Approximate values from a learned model for possibly hypothetical materials (not simulated directly)

CoAu deposited on a-HfO2 was studied in ML-r²SCAN (remark: a learned potential made the glass; this method failed a lab check), where its effective workfunction Φ_eff equals 4.69 eV.
largely disordered Al3Lu deposited on a-ZrO2, with 7 O/nm² at the interface was studied in ML-r²SCAN (remark: a learned potential made the glass; this method failed a lab check), where its effective workfunction Φ_eff equals 3.48 eV.
Ti3Fe deposited on a-HfO2, with 7 O/nm² at the interface was studied in ML-r²SCAN (remark: a learned potential made the glass; this method failed a lab check), where its effective workfunction Φ_eff equals 3.62 eV.
Nb3Mo deposited on a-HfO2 was studied in ML-r²SCAN (remark: a learned potential made the glass; this method failed a lab check), where its effective workfunction Φ_eff equals 3.76 eV.
Within ML-r²SCAN, crystalline Ir3Cu deposited on a-Al2O3, with 7 O/nm² at the interface (remark: a learned potential made the glass; this method failed a lab check) is found to have an effective workfunction Φ_eff of 6.36 eV.
Within ML-r²SCAN, Fe3Hf on amorphous ZrO2 (remark: a learned potential made the glass; this method failed a lab check) is found to have an effective workfunction Φ_eff of 3.91 eV.
crystalline TiZr deposited on a-ZrO2 was studied in ML-r²SCAN (remark: a learned potential made the glass; this method failed a lab check), where its effective workfunction Φ_eff equals 3.59 eV.
Nb3In on amorphous Al2O3 was studied in ML-r²SCAN (remark: a learned potential made the glass; this method failed a lab check), where its effective workfunction Φ_eff equals 4.01 eV.
Within ML-r²SCAN, largely disordered Zr3Ca deposited on a-ZrO2, with 4.5 O/nm² at the interface (remark: a learned potential made the glass; this method failed a lab check) is found to have an effective workfunction Φ_eff of 3.48 eV.
Within ML-r²SCAN, crystalline WLaN2 deposited on a-HfSiO4 (remark: a learned potential made the glass; this method failed a lab check) is found to have an effective workfunction Φ_eff of 3.98 eV.
SrZn deposited on a-HfO2 was studied in ML-r²SCAN (remark: a learned potential made the glass; this method failed a lab check), where its effective workfunction Φ_eff equals 3.25 eV.
MgZr deposited on a-Al2O3 was studied in ML-r²SCAN (remark: a learned potential made the glass; this method failed a lab check), where its effective workfunction Φ_eff equals 3.43 eV.
Ni3V deposited on a-HfO2, with 4.5 O/nm² at the interface was studied in ML-r²SCAN (remark: a learned potential made the glass; this method failed a lab check), where its effective workfunction Φ_eff equals 4.64 eV.
Within ML-r²SCAN, BaGa on amorphous ZrO2 (remark: a learned potential made the glass; this method failed a lab check) is found to have an effective workfunction Φ_eff of 3.53 eV.
Within ML-r²SCAN, Ca3Sr deposited on a-HfO2 (remark: a learned potential made the glass; this method failed a lab check) is found to have an effective workfunction Φ_eff of 3.21 eV.
HfSn deposited on a-HfO2 was studied in ML-r²SCAN (remark: a learned potential made the glass; this method failed a lab check), where its effective workfunction Φ_eff equals 3.62 eV.
Within ML-r²SCAN, largely disordered Ru3Sr deposited on a-ZrO2 (remark: a learned potential made the glass; this method failed a lab check) is found to have an effective workfunction Φ_eff of 3.62 eV.
largely disordered ScTc deposited on a-Al2O3, with 4.5 O/nm² at the interface was studied in ML-r²SCAN (remark: a learned potential made the glass; this method failed a lab check), where its effective workfunction Φ_eff equals 3.41 eV.
Within ML-r²SCAN, largely disordered BeIr deposited on a-HfO2, with 2 O/nm² at the interface (remark: a learned potential made the glass; this method failed a lab check) is found to have an effective workfunction Φ_eff of 4.45 eV.
Cd3Ta deposited on a-ZrO2 was studied in ML-r²SCAN (remark: a learned potential made the glass; this method failed a lab check), where its effective workfunction Φ_eff equals 3.86 eV.
Within ML-r²SCAN, BaLa deposited on a-SiO2 (remark: a learned potential made the glass; this method failed a lab check) is found to have an effective workfunction Φ_eff of 2.83 eV.
Within ML-r²SCAN, Tl3Ru on amorphous Al2O3 (remark: a learned potential made the glass; this method failed a lab check) is found to have an effective workfunction Φ_eff of 3.80 eV.
crystalline AgNb on amorphous ZrO2 was studied in ML-r²SCAN (remark: a learned potential made the glass; this method failed a lab check), where its effective workfunction Φ_eff equals 3.73 eV.
Ta3Mg on amorphous SiO2 was studied in ML-r²SCAN (remark: a learned potential made the glass; this method failed a lab check), where its effective workfunction Φ_eff equals 3.40 eV.